Estimated by a model fitted to DFT

Q: What does surrogate HSE06 give for Ga on O's site next to Ge on Zr's site in monoclinic ZrO2 (P21/c) (remark: shallow levels aren't counted)?
A: The (3+/5+) charge transition level above the VBM is 1.74 eV.

Task: estimate the ML-estimated HSE06 result for substitutional Ge on the Mo site next to substitutional Si on the Mo site (Ge_Mo–Si_Mo) in 2H-molybdenum disulfide (remark: shallow levels aren't counted).
Answer: (3-/2-) charge transition level above the VBM 1.31 eV

Q: What does estimated HSE06 give for Zn on Ge's site next to interstitial Ni in diamond-cubic Ge (Fd-3m) (remark: shallow levels aren't counted)?
A: The (-/0) charge transition level above the VBM is 0.04 eV.

Q: What does ML-estimated HSE06 give for Zr on Al's site next to Zr on La's site in rhombohedral LaAlO3 (R-3c) (remark: shallow levels aren't counted)?
A: The (0/+) charge transition level above the VBM is 5.2 eV.

Q: What does surrogate HSE06 give for substitutional In on the Ga site next to substitutional Li on the Ga site (In_Ga–Li_Ga) in β-gallium oxide (C2/m, #12) (remark: shallow levels aren't counted)?
A: The (2-/-) charge transition level above the VBM is 1.63 eV.

Task: estimate the estimated HSE06 result for substitutional Li on the Y site next to C at an interstitial site (Li_Y–C_i) in bixbyite yttrium oxide (remark: shallow levels aren't counted).
Answer: (3-/2-) charge transition level above the VBM 4.65 eV

Q: What does ML-predicted HSE06 give for substitutional Al on the Ga site next to substitutional W on the Ga site (Al_Ga–W_Ga) in CuAu-type In0.5Ga0.5As (an ordered alloy) (remark: shallow levels aren't counted)?
A: The (+/2+) charge transition level above the VBM is 0.22 eV.

Task: estimate the ML-HSE06 result for Ga on B's site next to interstitial Cu in h-BN (P63/mmc) (remark: shallow levels aren't counted).
Answer: (-/0) charge transition level above the VBM 3.97 eV

Task: estimate the ML-estimated HSE06 result for Na on Si's site next to interstitial C in α-quartz SiO2 (P3221) (remark: shallow levels aren't counted).
Answer: (4-/3-) charge transition level above the VBM 7.73 eV

Q: What does surrogate HSE06 give for substitutional As on the Si site next to substitutional S on the C site (As_Si–S_C) in 4H-silicon carbide (remark: shallow levels aren't counted)?
A: The (2+/3+) charge transition level above the VBM is 1.29 eV.

Q: What does ML-predicted HSE06 give for substitutional S on the N site next to a missing Ga atom (S_N–V_Ga) in gallium nitride (remark: shallow levels aren't counted)?
A: The (-/0) charge transition level above the VBM is 1.5 eV.

Q: What does ML-HSE06 give for substitutional O on the N site next to substitutional Y on the Si site (O_N–Y_Si) in beta-silicon nitride (P6_3/m, #176) (remark: shallow levels aren't counted)?
A: The (0/+) charge transition level above the VBM is 0.18 eV.